Ac$_{24}$Pb$_3$S$_4$Te$_{24}$Th(0001) surface [R3m] by an ML model of the study of adsorption in HSE06+D4 (starting from r2SCAN+rVV10's structures) -> adsorption energy of O by HSE06+D4 -1.95 eV
Al$_4$Cu$_2$Pr(110) surface [P4$_2$/mnm] by ML-RPBE -> adsorption energy of H by RPBE -0.41 eV
BC$_{24}$N$_7$Y$_{32}$(001) surface [P4/mmm] by ML-r²SCAN -> adsorption energy of OOH by r2SCAN 2.02 eV
Ca3Pd4Al4 [F-43m], (311) surface by an ML model of the study of adsorption in HSE06+D4 (starting from r2SCAN's structures) -> adsorption energy of CO by HSE06+D4 -1.61 eV